Machine-learning estimates for real and hypothetical materials (not simulated directly)

Cd4TeSe2S [I-42m], Tb on Cd's site; ML-r2SCAN+rVV10 with HSE06 band edges (remark: further charges may be stable; 4f levels left out); (+/0) level's depth below the conduction band minimum 0.01 eV
Ag2GaAlSe4 [I-4], Si on Ga's site; ML-DD-RSH-CAM (remark: further charges may be stable); (+/0) level's depth below the conduction band minimum 0.10 eV
stannite CdCu2GeTe4, point defect In_Cd; ML-DD-RSH-CAM (remark: further charges may be stable); (+/0) level's depth below the conduction band minimum 0.01 eV
InB7N8 [Cm, no. 8], point defect P_N; ML-r2SCAN with HSE06 band edges (remark: further charges may be stable); (+/0) level's depth below the conduction band minimum 3.73 eV
Ag2CdSnSeS3 [Cm], Ni on Sn's site; ML-DD-RSH-CAM (remark: further charges may be stable); (+/0) level's depth below the conduction band minimum 1.01 eV
Hg5Ge3As5P5Se2 [Cc, no. 9], point defect V_As; ML-r2SCAN with HSE06 band edges (remark: further charges may be stable); (+/0) level's depth below the conduction band minimum 0.32 eV
magnesium selenide [Fm-3m, no. 225], point defect Li_i; ML-r2SCAN with HSE06 band edges (remark: further charges may be stable); (+/0) level's depth below the conduction band minimum 0.00 eV
KHfS2F [P21/m], Zr on Hf's site; ML-HSE06 (remark: further charges may be stable); (+/0) level's depth below the conduction band minimum 2.60 eV